Estimates from a network trained on simulations for known or invented materials (not first-principles results)

* Hf13MoN13 in Cmme: ML-r2SCAN meta-GGA electrical resistivity at 300 K 35.4 μΩ·cm
* CaThNb3Sb3Te3 in R-3: ML-r2SCAN meta-GGA electrical resistivity at 300 K 115 μΩ·cm
* Al2ZrN in P4/nmm: ML-PBEsol with spin–orbit coupling electrical resistivity at 300 K 21.2 μΩ·cm
* Y2AgRu in Fm-3m: ML-r2SCAN meta-GGA electrical resistivity at 300 K 14.3 μΩ·cm
* Zr4SiN2 in Cmcm: ML-r2SCAN meta-GGA electrical resistivity at 300 K 63 μΩ·cm
* MoLuC2 in R-3m: ML-r2SCAN meta-GGA electrical resistivity at 300 K 80 μΩ·cm
* AlZn3As3 in P4/nmm: ML-r2SCAN meta-GGA electrical resistivity at 300 K 65 μΩ·cm
* Pt2Ru7Sn6Sc in P4mm: ML-DFT (PBEsol) electrical resistivity at 300 K 17.7 μΩ·cm
* CoYC2 in P4/nmm: ML-r2SCAN meta-GGA electrical resistivity at 300 K 18.7 μΩ·cm
* ThY3N4 in R-3m: ML-DFT (PBEsol) electrical resistivity at 300 K 20.9 μΩ·cm
* Pt2Fe5Te in I4/mcm: ML-DFT (PBEsol) electrical resistivity at 300 K 33.4 μΩ·cm
* In3AgPt12 in P4/mmm: ML-r2SCAN meta-GGA electrical resistivity at 300 K 27.2 μΩ·cm
* NiZn2La2BO6 in P-3m1: ML-DFT (PBEsol) electrical resistivity at 300 K 43.1 μΩ·cm
* SnZn2Zr2 in P4/mbm: ML-PBEsol with spin–orbit coupling electrical resistivity at 300 K 53 μΩ·cm
* Pd13In2 in P-4b2: ML-r2SCAN meta-GGA electrical resistivity at 300 K 17.5 μΩ·cm
* Ni2FeSi in Fm-3m: ML-DFT (PBEsol) electrical resistivity at 300 K 19.8 μΩ·cm
* ordered Ca2As0.5P0.5 in Cmce: ML-r2SCAN meta-GGA electrical resistivity at 300 K 48 μΩ·cm
* In5Cd4Zn10Ti5 in P-42_1m: ML-r2SCAN meta-GGA electrical resistivity at 300 K 35.7 μΩ·cm
* IrRh6RuV in Cmmm: ML-r2SCAN meta-GGA electrical resistivity at 300 K 15.2 μΩ·cm
* AlIn3Si2Au6 in P1: ML-DFT (PBEsol) electrical resistivity at 300 K 23.6 μΩ·cm
* ThIn2CoSi2Pd2 in I4/mmm: ML-r2SCAN meta-GGA electrical resistivity at 300 K 24.0 μΩ·cm
* Ni2CaSb in Fm-3m: ML-r2SCAN meta-GGA electrical resistivity at 300 K 63 μΩ·cm
* YCa2SrS4 in P2/m: ML-r2SCAN meta-GGA electrical resistivity at 300 K 23.2 μΩ·cm
* Cr8P5 in P4/mbm: ML-r2SCAN meta-GGA electrical resistivity at 300 K 113 μΩ·cm
* V3Ta2B12 in C2/m: ML-DFT (PBEsol) electrical resistivity at 300 K 13.3 μΩ·cm
* Zn2Y4S in I4/mcm: ML-PBEsol with spin–orbit coupling electrical resistivity at 300 K 127 μΩ·cm
* Sn3Se in Pmm2: ML-r2SCAN meta-GGA electrical resistivity at 300 K 28.0 μΩ·cm
* TlY8C4 in C2/m: ML-r2SCAN meta-GGA electrical resistivity at 300 K 124 μΩ·cm
* Mn2Al4Fe11Pt in P-3: ML-r2SCAN meta-GGA electrical resistivity at 300 K 37.0 μΩ·cm
* CrNbTe4 in P2/m: ML-r2SCAN meta-GGA electrical resistivity at 300 K 107 μΩ·cm
* V5MoSi2 in P-4m2: ML-r2SCAN meta-GGA electrical resistivity at 300 K 73 μΩ·cm
* La2SbO2 in I4/mmm: ML-r2SCAN meta-GGA electrical resistivity at 300 K 36.3 μΩ·cm